Estimated by a model fitted to DFT

[surrogate HSE06 hybrid DFT] HfO2 (Pca21), Ti on Hf's site next to interstitial Be: binding energy of the complex (Fermi level at the host's own trapped hole's level, energy cost of separating the pair) = 0.14 eV
[ML-HSE06 hybrid DFT] anatase (TiO2), pair made of a substitutional Cl impurity at the O site and a Ti vacancy (Cl_O–V_Ti): binding energy of the complex (Cl_O^{•} + V_Ti^{×} ⇌ (Cl_O–V_Ti)^{•}, energy cost of separating the pair) = 1.69 eV
[ML-estimated r2SCAN meta-GGA] rock salt MgO, As_i diffusion, q=+1: migration barrier = 1.16 eV
[ML-HSE06 hybrid DFT] hexagonal La2O3, pair made of a substitutional Sr impurity at the La site and a Co interstitial defect (Sr_La–Co_i): binding energy of the complex (Sr_La′ + Co_i^{••} ⇌ (Sr_La–Co_i)^{•}, energy cost of separating the pair) = 0.48 eV